Surrogate-model predictions

| Compound | Functional | Remark | W_sep [J/m^2] |
|---|---|---|---|
| Cmcm BaPd(010) on P63/mmc Tm(0001) | ML-r²SCAN+rVV10 | - | 1.43 |
| ditungsten carbide (111) (Pbcn)/zirconium carbide (100) (Fm-3m) | ML-r²SCAN+rVV10 | - | 3.45 |
| tetrairon nitride (110) (Pm-3m)/strontium(0001) (P63/mmc) | ML-r²SCAN+rVV10 | - | 1.78 |
| I4mm BaSrTi2O6(100) [perovskite (110)] on Pa-3 PtP2(110) | ML-r²SCAN+rVV10 | - | 1.44 |
| I41/amd ThCl4(101) on Fm-3m KCl(100) | ML-r²SCAN+rVV10 | - | 0.21 |
| dihafnium sulfide (0001) (P63/mmc)/Ba4Ta2O9(0001) (P63/m) | ML-r²SCAN+rVV10 | this method failed a lab check: work of separation | 0.62 |
| carbon(0001) (P63/mmc)/gallium antimonide (110) (F-43m) | ML-r²SCAN+rVV10 | this method failed a lab check: work of separation | 0.23 |
| gadolinium tantalate (11-1) (P2/c)/cadmium uranate (010) (Cmmm) | ML-r²SCAN+rVV10 | - | 1.19 |
| Pm-3m YZn(100) on Fm-3m ZrN(100) | ML-r²SCAN+rVV10 | - | 2.13 |
| CuZn(110) on a rock salt-type barium oxide (110) substrate | ML-r²SCAN+rVV10 | this method failed a lab check: a work of adhesion's change between two substrates | 1.43 |
| TbMg(100) (Pm-3m)/tin(101) (I41/amd) | ML-r²SCAN+rVV10 | - | 2.45 |
| molybdenum dioxide (100) (P21/c)/Pd5B2(100) (C2/c) | ML-r²SCAN+rVV10 | - | 2.06 |
| Pnma LaFeO3(100) on P31c Si3N4(10-10) | ML-r²SCAN+rVV10 | - | 4.07 |
| Fm-3m HfN(100) on P4/mbm Nb3B2(110) | ML-r²SCAN+rVV10 | - | 3.49 |
| iridium oxide (100) (P42/mnm)/Ta3B2(100) (P4/mbm) | ML-r²SCAN+rVV10 | - | 4.82 |
| P-6m2 MoP(10-10) on P42/nmc HfO2(101) | ML-r²SCAN+rVV10 | this method failed a lab check: work of separation | 1.1 |
| Pm-3m TiRu(111) on I4/mcm Ta2Si(112) | ML-r²SCAN+rVV10 | - | 4.43 |
| P6/mmm YCu5(10-10) on P42/mnm IrO2(100) | ML-r²SCAN+rVV10 | - | 4.26 |
| V(110) on SnO2(100) (rutile structure) | ML-r²SCAN+rVV10 | this method failed a lab check: a work of adhesion's change between two substrates | 5.22 |
| P42/mnm MgTa2O6(100) on P213 RuSi(100) | ML-r²SCAN+rVV10 | - | 1.02 |
| yttrium orthoaluminate (001) (Pnma)/zinc sulfide (110) (F-43m) | ML-r²SCAN+rVV10 | - | 1.51 |
| P63/mmc Tm(10-11) on P63/mmc Zr(0001) | ML-r²SCAN+rVV10 | - | 2.76 |
| Pm-3m PdCu3(100) on Fm-3m VH2(111) | ML-r²SCAN+rVV10 | - | 2.71 |
| LiGa(100) (Fd-3m)/barium hydride iodide (001) (P4/nmm) | ML-r²SCAN+rVV10 | this method failed a lab check: work of separation | 0.2 |
| Pm-3m SrZrO3(110) on I4/mcm TlInTe2(110) | ML-r²SCAN+rVV10 | - | 0.98 |
| alumina(100) (C2/m)/AlInP2(001) (P-4m2) [zincblende (100)] | ML-r²SCAN+rVV10 | - | 0.5 |
| SnSb2Te4(0001) (R-3m)/potassium lutetium sulfide (10-14) (R-3m) | ML-r²SCAN+rVV10 | - | 0.36 |
| dimolybdenum nitride (001) (I41/amd)/lead selenide (110) (Fm-3m) | ML-r²SCAN+rVV10 | this method failed a lab check: work of separation | 1.56 |
| tungsten(100) (Im-3m)/cobalt(111) (Fm-3m) | ML-r²SCAN+rVV10 | - | 5.12 |
| silver(001) on a wurtzite-type zinc oxide (11−20) substrate | ML-r²SCAN+rVV10 | this method failed a lab check: a work of adhesion's change between two substrates | 1.04 |
| Ba2ZnO3(010) (C2/c)/silver gallium selenide (101) (I-42d) | ML-r²SCAN+rVV10 | - | 0.66 |
| titanium monoboride (101) (Pnma)/Mo2GaC(0001) (P63/mmc) | ML-r²SCAN+rVV10 | - | 5.1 |